Within ML-DFT-PBEsol, tetragonal MoNi$_4$Fe$_2$ in I4/mmm, tetragonal is found to have an intrinsic resistivity at 300 K of 16.5 μΩ-cm.
Within ML-DFT (r2SCAN), MgCu4In in F-43m is found to have an intrinsic resistivity at 300 K of 7.7 μΩ-cm.
hexagonal Co$_3$MnYB in P6/mmm, hexagonal was studied in ML-DFT-PBEsol, where its intrinsic resistivity at 300 K equals 55 μΩ-cm.
orthorhombic Rh$_4$YGe$_2$ in Pnma, orthorhombic was studied in ML-DFT-PBEsol, where its intrinsic resistivity at 300 K equals 74 μΩ-cm.
Within ML-PBEsol+SOC, orthorhombic SnZn$_2$PtSr in Imm2, orthorhombic is found to have an intrinsic resistivity at 300 K of 24.4 μΩ-cm.
rhombohedral iron monoboride (FeB) in R$\bar{3}$m, rhombohedral was studied in ML-DFT (r2SCAN), where its intrinsic resistivity at 300 K equals 25.1 μΩ-cm.
Within ML-DFT (r2SCAN), cubic AlAuLi$_2$ in F$\bar{4}$3m, cubic is found to have an intrinsic resistivity at 300 K of 7.0 μΩ-cm.
Ru2B3 in P63/mmc was studied in ML-DFT (r2SCAN), where its intrinsic resistivity at 300 K equals 5.2 μΩ-cm.
Within ML-DFT (r2SCAN), tetragonal CsGe$_{12}$ in I4/mmm, tetragonal is found to have an intrinsic resistivity at 300 K of 48 μΩ-cm.
Within ML-DFT-PBEsol, Sc14Ta14V2RuW in P-3 is found to have an intrinsic resistivity at 300 K of 162 μΩ-cm.
tetragonal Pb$_2$Sc$_5$Zr$_3$O$_3$ in I4/mmm, tetragonal was studied in ML-DFT-PBEsol, where its intrinsic resistivity at 300 K equals 62 μΩ-cm.
Within ML-DFT (r2SCAN), Mg6PtCu2 in Immm is found to have an intrinsic resistivity at 300 K of 11.5 μΩ-cm.
Within ML-DFT (r2SCAN), Cr3GaCN in P-3m1 is found to have an intrinsic resistivity at 300 K of 75 μΩ-cm.
Within ML-DFT (r2SCAN), trigonal PtSrSi$_2$ in P3, trigonal is found to have an intrinsic resistivity at 300 K of 50 μΩ-cm.
Within ML-DFT-PBEsol, tetragonal Mg$_2$YLa$_9$ in P4/mmm, tetragonal is found to have an intrinsic resistivity at 300 K of 127 μΩ-cm.
Ni2GeSb in Pmma was studied in ML-DFT-PBEsol, where its intrinsic resistivity at 300 K equals 10.9 μΩ-cm.
tetragonal RuFeVTi in P4mm, tetragonal was studied in ML-DFT (r2SCAN), where its intrinsic resistivity at 300 K equals 21.6 μΩ-cm.
Within ML-DFT (r2SCAN), cubic yttrium monoselenide (YSe) in Fm$\bar{3}$m, cubic is found to have an intrinsic resistivity at 300 K of 38.5 μΩ-cm.
tetragonal Pt$_5$GeP in P4/mmm, tetragonal was studied in ML-PBEsol+SOC, where its intrinsic resistivity at 300 K equals 46.2 μΩ-cm.
monoclinic Ti$_5$Se$_8$ in C2/m, monoclinic was studied in ML-DFT (r2SCAN), where its intrinsic resistivity at 300 K equals 127 μΩ-cm.
orthorhombic Be$_4$Pt$_5$Mg in C222$_1$, orthorhombic was studied in ML-DFT (r2SCAN), where its intrinsic resistivity at 300 K equals 6.1 μΩ-cm.
SbRu2CP in Cmcm was studied in ML-DFT (r2SCAN), where its intrinsic resistivity at 300 K equals 36.2 μΩ-cm.
tetragonal RhFeYGe$_2$ in P4/nmm, tetragonal was studied in ML-DFT (r2SCAN), where its intrinsic resistivity at 300 K equals 50 μΩ-cm.
cubic Zn$_3$Sb in Pm$\bar{3}$m, cubic was studied in ML-DFT-PBEsol, where its intrinsic resistivity at 300 K equals 10.9 μΩ-cm.
Within ML-DFT (r2SCAN), TiCoSi in Pnma is found to have an intrinsic resistivity at 300 K of 93 μΩ-cm.
tetragonal La$_3$SiN in P4/mbm, tetragonal was studied in ML-DFT (r2SCAN), where its intrinsic resistivity at 300 K equals 92 μΩ-cm.
CeAl2 in P6/mmm was studied in ML-DFT (r2SCAN), where its intrinsic resistivity at 300 K equals 44.2 μΩ-cm.
Within ML-PBEsol+SOC, orthorhombic ThHf$_2$Ge$_3$ in Pnnn, orthorhombic is found to have an intrinsic resistivity at 300 K of 45.5 μΩ-cm.
Within ML-DFT (r2SCAN), monoclinic Pd$_8$MnV$_2$ in C2/m, monoclinic is found to have an intrinsic resistivity at 300 K of 51 μΩ-cm.
trigonal Pt$_{12}$Sn$_7$ZrCa$_4$ in P3m1, trigonal was studied in ML-DFT-PBEsol, where its intrinsic resistivity at 300 K equals 35.8 μΩ-cm.
Within ML-DFT (r2SCAN), tetragonal RuLaGe$_3$ in I4mm, tetragonal is found to have an intrinsic resistivity at 300 K of 27.5 μΩ-cm.
Within ML-DFT (r2SCAN), In3Cu2Sn3S2O6 in R3 is found to have an intrinsic resistivity at 300 K of 85 μΩ-cm.